Estimates for ideal, clean interfaces

1. Ru(10-10)/MgH2(100) interface: surrogate r²SCAN+rVV10 (remark: this method failed a lab check: work of separation) ideal work of separation (W_sep) 2.48 J/m2
2. ZrSi2(021)/NiS(11-20) interface: surrogate r²SCAN+rVV10 ideal work of separation (W_sep) 2.1 J/m2
3. Cr(110)/LiRhO2(10-14) interface: surrogate r²SCAN+rVV10 (remark: this method failed a lab check: work of separation) ideal work of separation (W_sep) 4.18 J/m2
4. NiSi(111)/TiO(20-1) interface: surrogate r²SCAN+rVV10 ideal work of separation (W_sep) 2.76 J/m2
5. I4/mmm NbPd3(112) on P6/mmm BaAg5(10-10): surrogate r²SCAN+rVV10 ideal work of separation (W_sep) 2.31 J/m2
6. Fd-3m SrPd2(100) on P21/c ZnAs2(100): surrogate r²SCAN+rVV10 (remark: this method failed a lab check: work of separation) ideal work of separation (W_sep) 1.61 J/m2
7. TiB(001)/WN(10-10) interface: surrogate r²SCAN+rVV10 ideal work of separation (W_sep) 3.04 J/m2
8. Ba2PbO4(112)/AlSb(110) interface: surrogate r²SCAN+rVV10 ideal work of separation (W_sep) 2.06 J/m2
9. Ce(001) on top of zinc blende-type SiC(110): surrogate r²SCAN+rVV10 (remark: this method failed its lab check) separation work 3.2 J/m2
10. LaPt2(110)/WS2(0001) interface: surrogate r²SCAN+rVV10 (remark: this method failed a lab check: work of separation) ideal work of separation (W_sep) 1.03 J/m2
11. P-31c Ti6O(10-10) on Fm-3m Yb(100): surrogate r²SCAN+rVV10 ideal work of separation (W_sep) 2.07 J/m2
12. Pm-3m VIr3(100) on R-3m SrSn2As2(0001): surrogate r²SCAN+rVV10 ideal work of separation (W_sep) 2.31 J/m2
13. BiF3(010)/hexagonal BN(0001) interface: surrogate r²SCAN+rVV10 ideal work of separation (W_sep) 0.28 J/m2
14. CaAg(010)/Ge4As2Te7(0001) interface: surrogate r²SCAN+rVV10 (remark: this method failed a lab check: work of separation) ideal work of separation (W_sep) 1.1 J/m2
15. hexagonal NbN(10-11)/bcc W(100) interface: surrogate r²SCAN+rVV10 ideal work of separation (W_sep) 4.27 J/m2
16. Fm-3m Rh2P(111) on P-1 Mg2V2O7(001): surrogate r²SCAN+rVV10 (remark: this method failed a lab check: work of separation) ideal work of separation (W_sep) 1.04 J/m2